These calculated values have been blurred a little, so none is exact

[approximate HSE06] α-quartz SiO2, complex of a B atom occupying a Si site and N on the O site (remark: B_Si–N_O(+3) may not be converged; the host may rearrange around B_Si–N_O(+3)): binding energy of the pair in charge state +3 = 3.19 eV
[approximate HSE06] polar orthorhombic HfO2, complex of one Si atom in place of a host Hf atom and one H atom in an interstitial position at nearest-neighbour separation: binding energy (positive if they attract) (Si_Hf(0) + H_i(-1) → Si_Hf–H_i(-1)) = 1.25 eV
[approximate HSE06] β-Ga2O3, N substituting for O paired with S at a site normally held by O at nearest-neighbour distance: pair binding energy (N_O(+1) + S_O(0) → N_O–S_O(+1)) = 1.47 eV